Rough figures, taken from calculations and perturbed at random.

For reference, the approximate dielectric-dependent hybrid+SOC conduction band offset of the second layer with respect to the first layer for the junction between β-Ga1.25Al0.75O3 and β-Ga0.75Al1.25O3 (substrate: β-Al0.25Ga1.75O3(001)) is about 0.36 eV.
Q: What is the approximate r2SCAN E_a for diffusion for the Re–vacancy pair moving on the Ru sublattice in hcp ruthenium? A: about 5.29 eV.
What does approximate r2SCAN give for the metastable acceptor ionization energy (0/−1) of Si substituting for Ga complexed with a native O interstitial in β-gallium oxide? 1.45 eV.
Next is a film of a-Ge2Nb2O9 on 1L WSe2 (remark: a learned potential made the glass; this method failed its lab check), where approximate r²SCAN with hybrid band edges puts the electron injection barrier at -0.40 eV.
For Cl substituting for Te complexed with Na substituting for Cd in zinc blende cadmium telluride (F-43m), the association energy for Fermi level at the conduction band minimum (isolated defects minus complex) expected from approximate HSE06 is 0.7 eV.
[approximate r²SCAN+rVV10] The separation work for I4/mmm NbGa3(101) on Pm-3m LaSn3(100) is about 2.21 J/m².
Evaluating the migration barrier for 3D percolation for the Mg–vacancy pair moving on the Nb sublattice in bcc niobium with approximate r2SCAN gives 0.12 eV.
Approximate HSE06 | Mg substituting for Al complexed with an Al vacancy in rhombohedral perovskite lanthanum aluminate (remark: the host may rearrange around Mg_Al–v_Al(0)) | association energy for neutral pair from neutral constituents (isolated defects minus complex) | about 1.35 eV
Approximate r2SCAN predicts the segregation energy from bulk GaAs for Mg_Al or Mg_Ga at the Al0.5Ga0.5As/GaAs(001) interface (1.56×10¹⁴ per cm²) to be about 0.0 eV.
The approximate HSE06+SOC segregation energy E_seg from the bulk for a-Ti0.50Si0.50/Si contact sample #1 with Si-site Sb in the film (site #8, neighbors 7 × Ti, 1 × Si) is -0.10 eV.
Note on cubic ErNiSb(110) with a tetragonal HfO2(100) overlayer (remark: 4f levels left out): valence band offset of the film with respect to the substrate with approximate r²SCAN+rVV10 with HSE06 band edges is about -4.6 eV.
Estimated segregation energy from bulk GaAs for B in place of Al or Ga at the interface of AlAs on GaAs(001) (1.56×10¹⁴ per cm²) (approximate HSE06): about -0.08 eV.
Applied to In substituting for Hf complexed with Sn substituting for Hf in baddeleyite-type hafnium oxide, approximate HSE06 gives the (−1/−3) transition level below the conduction band as about 0.8 eV.
